Estimated by a model fitted to DFT

- monoclinic HfO2 (P21/c), substitutional Li on the Hf site in the first coordination shell of Te substituting for O: ML-estimated HSE06 (remark: shallow levels aren't counted) location of ε(+3/+1) above the valence band edge 1.74 eV